Machine-learning estimates, not calculations

K₂SiF₆(111) [Fm-3m]/MgAl₂O₄(111) [Fd-3m] interface; surrogate r2SCAN+rVV10; W_sep 1.31 J/m2
V₃Sb(100) [Pm-3n]/HoS(100) [Fm-3m] interface; surrogate r2SCAN+rVV10; W_sep 1.89 J/m2
Hf(0001) on Y-ended YB2(0001) (aluminium diboride structure); surrogate r2SCAN+rVV10 (remark: this method has passed no lab check, and failed one on pairs that react); W_sep 2.59 J/m2
Pd₁₆S₇(110) [I-43m]/C(110) [Fd-3m] interface; surrogate r2SCAN+rVV10 (remark: this method failed a lab check: work of separation); W_sep 3.41 J/m2
C(110) [Fd-3m]/GeTe(110) [Fm-3m] interface; surrogate r2SCAN+rVV10; W_sep 3.14 J/m2
MgSiAs₂(101) [I-42d]/AgGaS₂(101) [I-42d] interface; surrogate r2SCAN+rVV10; W_sep 0.87 J/m2
Pm-3m SrMg(100) on P-6m2 NbN(10-12); surrogate r2SCAN+rVV10; W_sep 3.04 J/m2
PbTe(100) [Fm-3m]/CaF₂(111) [Fm-3m] interface; surrogate r2SCAN+rVV10; W_sep 0.27 J/m2
Ni₃P(110) [I-4]/AlSb(110) [F-43m] interface; surrogate r2SCAN+rVV10 (remark: this method failed a lab check: work of separation); W_sep 1.66 J/m2
LiF(100) [Fm-3m]/Ba₂CaWO₆(001) [I4/m] interface; surrogate r2SCAN+rVV10; W_sep 0.62 J/m2
La₂O₂S(0001) [P-3m1]/Sr₂NBr(0001) [R-3m] interface; surrogate r2SCAN+rVV10; W_sep 0.26 J/m2
Ta-terminated CuAl2-type Ta₂B(001)/Cu₃Au(111) interface; surrogate r2SCAN+rVV10 (remark: this method has passed no lab check, and failed one on pairs that react); W_sep 3.99 J/m2
C(100) [Fd-3m]/InBO₃(10-14) [R-3c] interface; surrogate r2SCAN+rVV10; W_sep 1.9 J/m2
PdGe(011) [Pnma]/MgGeAs₂(100) [I-42d] interface; surrogate r2SCAN+rVV10 (remark: this method failed a lab check: work of separation); W_sep 1.4 J/m2
SrSn₂As₂(0001) [R-3m]/KTbS₂(0001) [R-3m] interface; surrogate r2SCAN+rVV10 (remark: this method failed a lab check: work of separation); W_sep 0.29 J/m2
PaAs₂(001) [P4/nmm]/MnTe(10-10) [P6₃/mmc] interface; surrogate r2SCAN+rVV10 (remark: this method failed a lab check: work of separation); W_sep 0.66 J/m2